Surrogate-model predictions

Formula; Theory; Remark; Result
film of scandium(0001) on gallium phosphate (01−12); ML-r2SCAN+rVV10; this method failed a lab check: a work of adhesion's change between two substrates; separation work 2.9 J/m^2
413 MAX phase AlTi4N3(0001)/rhombohedral boron subarsenide (01-12) junction; ML-r2SCAN+rVV10; this method failed a lab check: work of separation; ideal work of separation (W_sep) 4.9 J/m^2
B27-TiB(001)/fcc thorium(110) junction; ML-r2SCAN+rVV10; -; ideal work of separation (W_sep) 3.5 J/m^2
hexagonal beryllium oxide (10-10)/tetragonal BaZrN2(001) junction; ML-r2SCAN+rVV10; -; ideal work of separation (W_sep) 1 J/m^2
Pnma NdGaO3(001) on I4mm BaSrTi2O6(100) [perovskite (110)]; ML-r2SCAN+rVV10; -; ideal work of separation (W_sep) 2.9 J/m^2
I4/mmm VNi3(112) on C2/m In2Ge2O7(010); ML-r2SCAN+rVV10; this method failed a lab check: work of separation; ideal work of separation (W_sep) 2.5 J/m^2
fcc cobalt(100)/orthorhombic silver thioarsenate (010) junction; ML-r2SCAN+rVV10; this method failed a lab check: work of separation; ideal work of separation (W_sep) 2 J/m^2
P63/mmc Hf2S(10-12) on P42/mnm ZnF2(110); ML-r2SCAN+rVV10; this method failed a lab check: work of separation; ideal work of separation (W_sep) 2.3 J/m^2
trigonal magnesium iodide (01-11)/hexagonal aluminum nitride (10-10) junction; ML-r2SCAN+rVV10; -; ideal work of separation (W_sep) 0.7 J/m^2
orthorhombic BaPd(111)/rutile iridium oxide (110) junction; ML-r2SCAN+rVV10; -; ideal work of separation (W_sep) 2.6 J/m^2
hexagonal Hf3Al3C5(0001)/tetragonal niobium phosphide (101) junction; ML-r2SCAN+rVV10; -; ideal work of separation (W_sep) 2.7 J/m^2
film of scandium(0001) on rutile-type germanium dioxide (100); ML-r2SCAN+rVV10; this method failed a lab check: a work of adhesion's change between two substrates; separation work 6.3 J/m^2